Compound, Symmetry, Theory, Estimated bandgap [eV]
Sc₇HfO₄Nb₄, R3̄m, ML-r2SCAN meta-GGA, 0.0